Surrogate-model predictions

ZrSi<sub>2</sub>(001) (Cmcm)/Rb<sub>2</sub>ZnCl<sub>4</sub>(001) (Pnma) | ML-r2SCAN+rVV10 (remark: this method failed a lab check: work of separation) | work of separation: 0.48 J/m²
F-43m GaAs(100) on P4/nmm CaHCl(001) | ML-r2SCAN+rVV10 | work of separation: 0.41 J/m²
Rh(001) on Mo2B(101) (CuAl2 structure) | ML-r2SCAN+rVV10 (remark: this method has passed no lab check, and failed one on pairs that react) | work of separation: 5.65 J/m²
Fe(111) (Im-3m)/NbSi<sub>2</sub>(0001) (P6<sub>2</sub>22) | ML-r2SCAN+rVV10 | work of separation: 4.13 J/m²
Fm-3m KCl(100) on Pa-3 MgSe2(110) | ML-r2SCAN+rVV10 | work of separation: 0.35 J/m²
LaYO<sub>3</sub>(001) (Pnma)/RbO(001) (Immm) | ML-r2SCAN+rVV10 | work of separation: 0.3 J/m²
Pnma Ir3Si4(100) on P4mm BaTiO3(100) | ML-r2SCAN+rVV10 (remark: this method failed a lab check: work of separation) | work of separation: 2.01 J/m²
Ca(110) (Fm-3m)/TiAl(101) (P4/mmm) | ML-r2SCAN+rVV10 | work of separation: 1.64 J/m²
Ir(111) coating on FeB-type TiSi(110) | ML-r2SCAN+rVV10 (remark: this method has passed no lab check, and failed one on pairs that react) | work of separation: 4.27 J/m²
YSe(100) (Fm-3m)/ScAs(100) (Fm-3m) | ML-r2SCAN+rVV10 | work of separation: 1.41 J/m²
Ba(110) coating on C49-type ZrSi<sub>2</sub>(001) | ML-r2SCAN+rVV10 (remark: this method has passed no lab check, and failed one on pairs that react) | work of separation: 1.55 J/m²
Ta<sub>2</sub>AlC(0001) (P6<sub>3</sub>/mmc)/Li<sub>3</sub>Sb(110) (Fm-3m) | ML-r2SCAN+rVV10 (remark: this method failed a lab check: work of separation) | work of separation: 2.45 J/m²